# Values estimated by a neural network for possibly hypothetical materials

Crystal & Symmetry & Case & Theory & Remark & Result \\
\hline
Bi$_{2}$La$_{2}$Se$_{3}$S$_{3}$ & P321, No. 150 & - & ML-HSE & - & estimated E$_{gap}$ 1.82 eV \\
crystalline IrSr on amorphous Al2O3 with 7 O/nm² between them & - & - & ML-r²SCAN & a learned potential made the glass & unrelaxed W$_{ad}$ 2.32 J/m² \\
Al$_{3}$Pt$_{2}$Ba & Cmcm, No. 63 & (010) face & ML-r²SCAN & - & surface energy γ 1.11 J/m² \\
Ce$_{3}$Bi$_{2}$B$_{4}$Au$_{2}$ & R$\bar{3}$m, No. 166 & (10$\bar{1}$7) face & ML-r²SCAN & - & surface energy γ 0.87 J/m² \\